ML estimates for possibly hypothetical materials (not simulated directly).

At the ML-r²SCAN+rVV10 with HSE06 band edges level, an arsenic atom occupying a selenium lattice site in ordered GeTe0.25Se0.75 in No. 160 (at the defect's most favorable μ limit) (remark: further charges may be stable) shows a defect formation energy at mid-gap of 0.1 eV.